Machine-learning estimates, not calculations

Compound; Theory; Ideal work of separation [J m⁻²]
AlInP₂(112) [zincblende (110)] covered by InSb(110); ML-r²SCAN+rVV10; 0.72
Ta₃B₂(110) covered by TiGe₂(010); ML-r²SCAN+rVV10; 4.01
Im-3m Mo(110) on Im-3m W(111); ML-r²SCAN+rVV10; 5.13
LaH₂(111) covered by ErAs(100); ML-r²SCAN+rVV10; 1.3